## Ba6Cd6Te10SeO (C2/m), (100) surface
ML-r2SCAN+rVV10 results
E_vac − E_VBM: 4.95 eV